Machine-learning estimates, not calculations

Crystal	Theory	Remark	Work of separation [J/m²]
LiGa (111) (Fd-3m) on Sr3GaN3 (0001) (P6_3/m)	surrogate r²SCAN+rVV10	this method failed a lab check: work of separation	1.48
MgCu2 (100) (Fd-3m) on Co2AlSi2 (0001) (P-3m1)	surrogate r²SCAN+rVV10	-	2.7
Os (0001)/RhSi (110) (FeSi structure)	surrogate r²SCAN+rVV10	this method has passed no lab check, and failed one on pairs that react	3.89
TaC (100) (Fm-3m) on Cu2CdSnTe4 (103) (I-42m)	surrogate r²SCAN+rVV10	this method failed a lab check: work of separation	0.89
Cu2SnTe3 (101) (Imm2) on CaI2 (0001) (P-3m1)	surrogate r²SCAN+rVV10	this method failed a lab check: work of separation	0.19
TiAl (001) (P4/mmm) on Ta2Si (211) (I4/mcm)	surrogate r²SCAN+rVV10	-	4.71
K2Te (111) (Fm-3m) on BiO2 (100) (C2/c)	surrogate r²SCAN+rVV10	-	0.98
GeO2 (01-11) (P3_121) on CdSnAs2 (110) (I-42d)	surrogate r²SCAN+rVV10	-	1.54